Learned estimates of DFT results for real and hypothetical materials

1. Ba3Si3Sb2As6 (P1), at 300 K: ML-r²SCAN+rVV10 isotopically pure lattice thermal conductivity 0.84 W/(m K)
2. Fe2CdOS2 (Pmmn), at T = 300 K: ML-DFT (r2SCAN) isotopically pure lattice thermal conductivity 4.2 W/(m K)
3. silver molybdenum oxide Ag6Mo2O9 (R-3m), at T = 300 K: ML-r²SCAN+U isotopically pure lattice thermal conductivity 0.69 W/(m K)
4. potassium samarium oxide KSmO2 (Cc), at T = 300 K: ML-DFT (r2SCAN) isotopically pure lattice thermal conductivity 4.4 W/(m K)
5. cesium samarium zinc telluride CsSmZnTe3 (I-4): ML-DFT (r2SCAN) mean lattice thermal conductivity with one isotope of each element at 300 K by the Boltzmann equation in r2SCAN 0.67 W/(m K)
6. InZnSbTe (Pca2_1), temperature: 300: ML-DFT (r2SCAN) mean lattice thermal conductivity with one isotope of each element at 300 K by the Boltzmann equation in r2SCAN 7.0 W/(m K)
7. Li2Cr2O7·2H2O (Cc), at T = 300 K: ML-DFT (r2SCAN) isotopically pure lattice thermal conductivity 1.38 W/(m K)
8. Li2Mg2CdSb4 (R3): ML-DFT (r2SCAN) mean lattice thermal conductivity with one isotope of each element at 300 K by the Boltzmann equation in r2SCAN 1.42 W/(m K)
9. Sr5Mg2GeAs2P4 (Pm): ML-r²SCAN+rVV10 mean lattice thermal conductivity with one isotope of each element at 300 K by the Boltzmann equation in r2SCAN 2.96 W/(m K)
10. strontium scandium platinum oxide SrSc2PtO5 (Cc), at T = 300 K: ML-DFT (r2SCAN) isotopically pure lattice thermal conductivity 2.81 W/(m K)
11. beryllium zinc tin arsenide BeZnSn2As4 (I-42m): ML-r²SCAN+rVV10 mean lattice thermal conductivity with one isotope of each element at 300 K by the Boltzmann equation in r2SCAN 22.2 W/(m K)
12. barium scandium fluoride BaScF5 (Immm), at T = 300 K: ML-DFT (r2SCAN) isotopically pure lattice thermal conductivity 1.64 W/(m K)